Estimates, from a fitted model

# ML-estimated bandgap [electron-volts]; ML-estimated thermal conductivity [W/(cm K)]; ML-estimated atomic volume [Å³ per atom]; ML-estimated low-frequency dielectric constant
Cd0.1Ga0.9Sb0.8Te0.2: 0.84 0.044 28.9 15.5
Na0.99Fe0.61Ni0.39O2: 1.58 0.054 10.57 13.1
Br3C5H5Hf: 3.23 0.020 16.04 5.2
Ca2.76Ba0.24N2 (Ia-3): 1.93 0.025 18.97 16.3
Mg2Te2O7: 3.57 0.037 11.88 11.3
LiVZn0.8Cu0.2O4 (Imma): 2.45 0.022 10.67 11.1
SrIrSeF: 0.92 0.039 18.88 13.9
Cs3GeSe4: 2.43 0.0064 38.6 7.4